crystal	symmetry	theory	maximum polar-mode LO frequency ω<sub>LO</sub> [cm^-1]
rhombohedral MgH<sub>2</sub>PdSe<sub>4</sub>O<sub>14</sub>	R3c	ML-r²SCAN	2842
monoclinic HgAsF<sub>5</sub>	C2/c	ML-r2SCAN+U and HSE06	677
Ca2NF	R-3m	ML-r2SCAN+rVV10 and r2SCAN	597
FeV(Sb2O7)2	P1	ML-r2SCAN+U and HSE06	888
hexagonal WN<sub>2</sub>	P-6m2	ML-r²SCAN	899
monoclinic ordered ZnSnAs<sub>0.5</sub>P<sub>1.5</sub>	C2	ML-r2SCAN+rVV10 and r2SCAN	360
monoclinic Cd<sub>4</sub>AsPIBr	Pc	ML-r2SCAN+rVV10 and r2SCAN	332
tetragonal LuTeCl	P4/nmm	ML-r2SCAN and r2SCAN+rVV10	268
orthorhombic Lu<sub>2</sub>MoO<sub>4</sub>	C222<sub>1</sub>	ML-r2SCAN+U and HSE06	684
rhombohedral PtHfSe<sub>3</sub>	R-3	ML-r2SCAN and r2SCAN+rVV10	246
triclinic MgPbAsO<sub>4</sub>	P-1	ML-r²SCAN	849
orthorhombic HfCdSr<sub>2</sub>S<sub>5</sub>	Cmc2<sub>1</sub>	ML-r²SCAN	355
ThAgAsO	P4/nmm	ML-r²SCAN	502
RbSm2CuSe4	Cmcm	ML-r2SCAN and r2SCAN+rVV10	220
orthorhombic ScCuBaTeS<sub>2</sub>	Cmcm	ML-r2SCAN+rVV10 and r2SCAN	316
triclinic ScCrBF<sub>6</sub>	P1	ML-r2SCAN+U and HSE06	1115
olivine-type Fe<sub>2</sub>SiSe<sub>4</sub>	-	ML-r2SCAN and HSE06	460
rhombohedral YTlS<sub>2</sub>	R-3m	ML-r²SCAN	304
orthorhombic CrMnLa<sub>5</sub>O<sub>12</sub>	Ama2	ML-r2SCAN and PBEsol+U	741
ZnMnAl4Se8	P-4	ML-r2SCAN+rVV10 and HSE06	405
Cs2ZnH4	Pnma	ML-r²SCAN	1485
MgTeO4	Pbcn	ML-r²SCAN	820
LiInTeSe	C2	ML-r2SCAN and r2SCAN+rVV10	360
trigonal PbMnMgCs<sub>3</sub>F<sub>9</sub>	P-3m1	ML-r2SCAN+rVV10 and r2SCAN	481
triclinic RbCr<sub>2</sub>Cd<sub>4</sub>H<sub>4</sub>Pd<sub>3</sub>O<sub>18</sub>	P-1	ML-r²SCAN	3255
K4NiBi2	C2221	ML-r2SCAN and r2SCAN+rVV10	216
monoclinic PdS<sub>2</sub>O<sub>6</sub>	P2<sub>1</sub>/c	ML-r²SCAN	1113
monoclinic MgCu<sub>2</sub>SiSe<sub>2</sub>S<sub>2</sub>	C2	ML-r²SCAN	513
monoclinic CaTa<sub>2</sub>O<sub>11</sub>P<sub>2</sub>	C2/c	ML-r²SCAN	1218
orthorhombic CuLaBaSe<sub>3</sub>	Pnma	ML-r2SCAN+rVV10 and r2SCAN	210
Na5V2N5	C2/m	ML-r²SCAN	972
monoclinic ordered Mg<sub>2</sub>Al<sub>0.5</sub>In<sub>0.5</sub>AgS<sub>4</sub>	Pc	ML-r2SCAN and r2SCAN+rVV10	476